Surrogate-model predictions for real and hypothetical materials (not calculations)

[ML-r2SCAN meta-GGA] ordered Zr0.5Ti0.5Mo7 (space group Cmmm): ħω_p = 6.60 eV
[ML-r2SCAN meta-GGA] Y2NiZn3 (space group Pmm2): ħω_p = 4.61 eV
[ML-r2SCAN meta-GGA] Mg4RhPt2Li (space group R-3m): ħω_p = 5.54 eV
[ML-r2SCAN, from the Fermi surface] NbRe3C2 (space group P-6m2): average plasma frequency = 3.97 eV
[ML-r2SCAN meta-GGA] Y3Ni6Au5 (space group Immm): ħω_p = 3.10 eV
[ML-r2SCAN meta-GGA] NbCuInAl (space group Pmmm): ħω_p = 4.55 eV
[ML-r2SCAN+rVV10] PtSb7Te16F48 (space group P1): ħω_p = 0.81 eV
[ML-r2SCAN meta-GGA] RhPdSn2 (space group I4/m): ħω_p = 4.42 eV
[ML-r2SCAN meta-GGA] Sc4CoNi2Zn (space group R-3m): ħω_p = 3.78 eV
[ML-r2SCAN meta-GGA] VFeIrGa (space group I-4m2): ħω_p = 3.76 eV
[ML-r2SCAN meta-GGA] Sc2CuAl (space group P4/mmm): ħω_p = 3.98 eV
[ML-r2SCAN meta-GGA] Ac3Zr14Re12N38 (space group C2221): ħω_p = 1.17 eV
[ML-r2SCAN meta-GGA] La5Pd2Au (space group I4/mcm): ħω_p = 2.25 eV
[ML-r2SCAN meta-GGA] Al5VSnRh3 (space group P4/mmm): ħω_p = 3.34 eV
[ML-r2SCAN meta-GGA] Hf2MoAl3 (space group P63/mmc): ħω_p = 3.04 eV
[ML-r2SCAN meta-GGA] Ca5Pd4Zn (space group P4/mmm): ħω_p = 4.46 eV